# Predictions of a model fitted to DFT for possibly hypothetical materials

Zn$_{7}$Hg$_{8}$MgO$_{16}$ (C2/m, monoclinic) was studied in ML-DFT-r2SCAN, where its highest longitudinal phonon frequency at gamma equals 721 cm-1.
Ba2IrN (P4/mmm) was studied in ML-r2SCAN+rVV10, where its interband ε2 (3 eV) equals 5.68.
Within ML-DFT-r2SCAN, Ru$_{12}$Cu$_{7}$La$_{2}$ (P$\bar{3}$, trigonal) is found to have an interband ε2 (1.5 eV) of 47.7.
Be$_{8}$LaSr$_{2}$Sb$_{4}$P$_{12}$ (C2/m, monoclinic) was studied in ML-r2SCAN+rVV10, where its interband ε2 (0.5 eV) equals 3.78.
Hf$_{4}$AlSiSn$_{2}$Os$_{8}$ (I4$_{1}$/amd, tetragonal) was studied in ML-DFT-r2SCAN, where its cohesive energy equals 7.09 eV/atom.
AlCd$_{2}$AgTe$_{4}$ (I$\bar{4}$2m, tetragonal) was studied in ML-r2SCAN+rVV10 and r2SCAN, where its elastic constant (C33) equals 54 GPa.
A neutral vacancy on the oxygen sublattice in triclinic Nd$_{3}$AuO$_{6}$ (P$\bar{1}$, No. 2) was studied in ML-r2SCANh (remark: 4f moments left out), where its change of the net moment by a vacancy equals -0.002 μB.
AlK$_{2}$RbO$_{3}$ (C2/m, monoclinic) was studied in ML-DFT-r2SCAN, where its estimated least direct gap equals 3.49 eV.
Within ML-DFT-r2SCAN, GaZnSrSi$_{5}$As$_{2}$ (P3m1, trigonal) is found to have a lowest plasmon of 15.6 eV.
the Ga$_{0.375}$In$_{0.625}$As/InP$_{0.8125}$As$_{0.1875}$ interface on a (001) In$_{0.875}$Al$_{0.125}$As substrate was studied in ML-HSE06+SOC, where its estimated first layer's gap equals 0.341 eV.
Within ML-DFT-r2SCAN, CeAl4FeGe5 (R3c) is found to have a daylight through a 10 nm film of 20.8 %.
V$_{12}$B$_{3}$Si (Pmmm, orthorhombic) was studied in ML-DFT-r2SCAN, where its states at the Fermi level equals 0.93 per eV per atom.
BeCd$_{4}$O$_{5}$ (I4$_{1}$/amd, tetragonal) was studied in ML-DFT-r2SCAN, where its widest phonon gap equals 127 cm-1.
Al$_{5}$Zn$_{12}$Y$_{2}$ (R$\bar{3}$m, rhombohedral) was studied in ML-DFT-r2SCAN, where its cohesive energy equals 2.50 eV/atom.
RbBiSeS (I-42d) was studied in ML-DFT-r2SCAN, where its estimated least direct gap equals 1.58 eV.
Within ML-DFT-r2SCAN, AuBiY$_{2}$ (P4mm, tetragonal) is found to have an interband ε2 (0.75 eV) of 23.9.